| Formula | Method | Remark | Young's modulus [GPa] |
|---|---|---|---|
| a-As–Sb–Se–S (14 at.% As, 22 at.% Sb, 53 at.% Se and 11 at.% S) | ML-r²SCAN+rVV10 | a learned potential made the glass | 17.6 |
| a-SiBN (atomic ratio Si:B:N = 51:9:40, ρ = 2.615 g/cm³) | ML-r²SCAN+rVV10 | a learned potential made the glass | 180 |
| amorphous La59Al37Ta4 oxide | ML-r²SCAN+rVV10 | a learned potential made the glass | 89 |
| amorphous C88H7B5 at 2.959 g/cm³ | ML-r²SCAN+rVV10 | a learned potential made the glass | 631 |